Estimates for ideal, clean interfaces

VN(110) (rock salt structure) covered by In(101) by surrogate r²SCAN+rVV10 (remark: this method has passed no lab check, and failed one on pairs that react) => ideal work of separation 1.87 J m-2
Fd-3m SrPd2(111) on Pm-3m ScAl3(100) by surrogate r²SCAN+rVV10 => ideal work of separation 2.32 J m-2
InNbO4(11-1) [P2/c]/Ag2BaGeS4(001) [I-42m] by surrogate r²SCAN+rVV10 => ideal work of separation 0.75 J m-2
YB2(10−11) (aluminium diboride structure) covered by Ti(0001) by surrogate r²SCAN+rVV10 (remark: this method has passed no lab check, and failed one on pairs that react) => ideal work of separation 3.48 J m-2
K(110) [Im-3m]/W(110) [Im-3m] by surrogate r²SCAN+rVV10 => ideal work of separation 1.16 J m-2
BN(110) (zinc blende structure) covered by NiAl(110) by surrogate r²SCAN+rVV10 (remark: this method failed its lab check) => ideal work of separation 1.4 J m-2
Fe(110) [Im-3m]/RuAl2(111) [Fddd] by surrogate r²SCAN+rVV10 (remark: this method failed a lab check: work of separation) => ideal work of separation 3.15 J m-2
PtCoO2(01-12) [R-3m]/Nb2Se3(10-1) [P21/m] by surrogate r²SCAN+rVV10 => ideal work of separation 0.75 J m-2
IrGe(101) [Pnma]/Ba2ZnN2(101) [I4/mmm] by surrogate r²SCAN+rVV10 (remark: this method failed a lab check: work of separation) => ideal work of separation 0.92 J m-2
Pr(0001) [P63/mmc]/Fe2B(101) [I4/mcm] by surrogate r²SCAN+rVV10 => ideal work of separation 3.07 J m-2
I4/mmm Sr4As2O(001) on Pnma Ba3GeO(010) by surrogate r²SCAN+rVV10 => ideal work of separation 0.65 J m-2
TiIr3(100) [Pm-3m]/Zr5Si3(10-10) [P63/mcm] by surrogate r²SCAN+rVV10 => ideal work of separation 5.92 J m-2
TiW(110) [Fd-3m] [bcc (110)]/Sn(100) [I41/amd] by surrogate r²SCAN+rVV10 => ideal work of separation 3 J m-2
Fm-3m Pt(111) on Amm2 BaTiO3(100) by surrogate r²SCAN+rVV10 (remark: this method failed a lab check: work of separation) => ideal work of separation 1.47 J m-2
GeO2(0001) (quartz structure) covered by Na(110) by surrogate r²SCAN+rVV10 (remark: this method failed a lab check: a work of adhesion's change between two substrates) => ideal work of separation 0.77 J m-2
Se(10-10) [P3121]/RbTmS2(10-11) [R-3m] by surrogate r²SCAN+rVV10 => ideal work of separation 0.37 J m-2
C2/m CuAl(11-2) on Pm-3m TiRe(110) by surrogate r²SCAN+rVV10 => ideal work of separation 4.22 J m-2
TbAs(100) [Fm-3m]/MoSi2(001) [I4/mmm] by surrogate r²SCAN+rVV10 => ideal work of separation 1.54 J m-2
TiAl(001) [P4/mmm]/Cu2HgGeS4(103) [I-42m] by surrogate r²SCAN+rVV10 (remark: this method failed a lab check: work of separation) => ideal work of separation 4.16 J m-2
SiO2(100) (rutile structure) covered by Pd(001) by surrogate r²SCAN+rVV10 (remark: this method failed a lab check: a work of adhesion's change between two substrates) => ideal work of separation 0.52 J m-2
Ir2P(100) [Fm-3m]/NaCl(100) [Fm-3m] by surrogate r²SCAN+rVV10 (remark: this method failed a lab check: work of separation) => ideal work of separation 0.7 J m-2
YbHg(110) [Pm-3m]/ScS(100) [Fm-3m] by surrogate r²SCAN+rVV10 => ideal work of separation 1.18 J m-2
Ru2Si(100) [Pnma]/Tb(0001) [P63/mmc] by surrogate r²SCAN+rVV10 => ideal work of separation 4.64 J m-2
BaZrO3(100) [Pm-3m]/NaCl(100) [Fm-3m] by surrogate r²SCAN+rVV10 => ideal work of separation 0.62 J m-2
YZn(100) [Pm-3m]/Nb3Au(100) [Pm-3n] by surrogate r²SCAN+rVV10 => ideal work of separation 3.54 J m-2
Pd(111) [Fm-3m]/Sr2Si(010) [Pnma] by surrogate r²SCAN+rVV10 (remark: this method failed a lab check: work of separation) => ideal work of separation 3.17 J m-2
CuS(0001) [P63/mmc]/Cu2GeTe3(101) [Imm2] by surrogate r²SCAN+rVV10 => ideal work of separation 1.07 J m-2
NiMnSb(111) [F-43m]/CaO2H2(0001) [P-3m1] by surrogate r²SCAN+rVV10 (remark: this method failed a lab check: work of separation) => ideal work of separation 1.03 J m-2
CoSi(111) [P213]/CuAl2(110) [I4/mcm] by surrogate r²SCAN+rVV10 => ideal work of separation 3.54 J m-2
Ibam V6Si5(011) on R-3m TlBiS2(01-12) by surrogate r²SCAN+rVV10 (remark: this method failed a lab check: work of separation) => ideal work of separation 1.67 J m-2
Pt2Ge(10-10) [P-62m]/Ca2GeO4(100) [Pnma] by surrogate r²SCAN+rVV10 (remark: this method failed a lab check: work of separation) => ideal work of separation 1.08 J m-2
Cu3TaS4(110) [P-43m]/NiF2(100) [P42/mnm] by surrogate r²SCAN+rVV10 => ideal work of separation 0.62 J m-2